Estimates from a network trained on simulations for known or invented materials.

ML-hybrid DFT (HSE06) run on Ti3H22C29SF6 (P21212) finished: predicted energy band gap = 2.03 eV
ML-DFT (r2SCAN) run on non-crystalline Al-Hf-Zr-O-N (cation ratio Al:Hf:Zr = 40:30:30, N/(N+O) = 0.1) (remark: a learned potential made the glass) finished: static k value = 17.2
ML-DFT (PBEsol) run on In3S2Se2 (C2221) finished: bulk elastic modulus = 40.1 GPa
ML-r2SCAN+rVV10 run on amorphous C45Ta31La24 oxide (remark: a learned potential made the glass) finished: ΔE_form = -2.90 eV/atom
ML-DFT (r2SCAN) run on Lu3W/a-ZrO2 interface, with 4.5 O/nm² at the interface (remark: a learned potential made the glass; this method failed a lab check) finished: effective metal work function = 3.48 eV
ML-r2SCAN with HSE06 band edges run on CuBSeS (Cc), Si substituting for B (SiB) (remark: further charges may be stable) finished: acceptor ionization energy (0/-1) = 1.85 eV
ML-r2SCAN+rVV10 run on Im-3m Ra(110) on Fm-3m MgS(100), fit 2 (remark: this method failed a lab check) finished: work of separation (WoS) = 0.37 J m-2
ML-r2SCAN+rVV10 run on Sb (R-3m), dilute Ga solute finished: heat of solution ΔH_sol from the pure element = 0.24 eV
ML-DFT (r2SCAN) run on Hf2Pd on a 3C-SiC (001) substrate finished: γ_int = 1.30 J m-2
ML-r2SCAN+rVV10 run on CsNaTaCl5 (C2/c) finished: effective hole mass = 5.4 m_0
ML-DFT (r2SCAN) run on Ru5AlGe4(1 0 0) slab (P4/m) finished: DFT-r2SCAN NH3 adsorption energy = -0.98 eV
ML-r2SCAN+rVV10 with HSE06 band edges run on Sn (100) deposited on HfSiO4 (100) finished: Schottky barrier Φn = 2.50 eV
ML-DFT (r2SCAN) run on CuIr2S4 (Fd-3m), Cu and Ir on each other's sites, charge: 0 finished: swap energy ΔE_swap for two nearby atoms = 1.75 eV
ML-r2SCAN+U run on Ra2CoPdO5 (P-43n) finished: effective hole mass = 6.5 m_0
ML-r2SCAN+U run on CaVSi2O7 (P1) (remark: without LO-TO splitting) finished: highest-frequency Γ mode without LO–TO splitting = 1071 cm⁻¹
ML-r2SCAN+rVV10 run on cubic LuMg (100)/hexagonal ZnO (11-20) (remark: this method failed a lab check) finished: work of separation (WoS) = 3.82 J m-2
ML-DFT (r2SCAN) run on Sr5Fe6O14(1 1 0) slab (Cmc21) finished: IP = 4.29 eV
ML-hybrid DFT (HSE06) run on TlBa2RuO6 (P21) finished: electronic contribution to the dielectric constant = 5.74
ML-DFT (r2SCAN) run on (Ge,Dy)Ox-inserted amorphous SiO2/HfO2 (inserted cations: 75% Ge, 25% Dy) (remark: a learned potential made the glass; this method failed a lab check; the HfO2 is largely crystalline) finished: Vth shift = -0.130 V
ML-r2SCAN+rVV10 run on non-crystalline GeNbZrLaOx (Ge:Nb:Zr:La = 64:26:5:5) (remark: a learned potential made the glass) finished: Young's modulus of elasticity = 55 GPa
ML-r2SCAN+rVV10 run on CuNiSe2 (P3m1) finished: heat of formation = -0.22 eV/atom
ML-hybrid DFT (HSE06) run on Sr3H3O4F4 (Pmn21) finished: electronic contribution to the dielectric constant = 2.31
ML-hybrid DFT (HSE06) run on Ca4PoO6 (R-3c) finished: electronic contribution to the dielectric constant = 4.05
ML-r2SCAN with HSE06 band edges run on HgP2 (P43212), Ge substituting for P (GeP), in the growth that favours it most (remark: further charges may be stable) finished: defect formation energy at mid-gap = 0.52 eV
ML-DFT (r2SCAN) run on SrLu2O2 (I4/mmm), (103) surface finished: surface energy per unit area = 0.72 J m-2
ML-hybrid DFT (HSE06) run on CoSnF4 (C2) finished: electronic contribution to the dielectric constant = 2.89
ML-DFT (r2SCAN) run on AlZn2Ga7Ir10 (P4/mmm) finished: predicted energy band gap = 0.00 eV
ML-G0W0 with spin-orbit coupling run on Al4SiGe3As4 (P1) finished: predicted energy band gap = 1.65 eV
ML-r2SCAN+rVV10 run on non-crystalline TiNbOx (Ti:Nb = 75:25) (remark: a learned potential made the glass) finished: mass density ρm = 4.14 g/cm^3
ML-r2SCAN+rVV10 with HSE06 band edges run on ML MoTe2 supported on Ti2CCl2 (remark: this method failed a lab check) finished: Schottky barrier Φn = 0.96 eV
ML-DFT (r2SCAN) run on Mn3Zr/a-HfSiO4 interface (remark: a learned potential made the glass; this method failed a lab check) finished: effective metal work function = 3.96 eV
ML-r2SCAN and r2SCAN+rVV10 run on Cd(OH)Cl (P63mc) finished: static relative permittivity = 7.5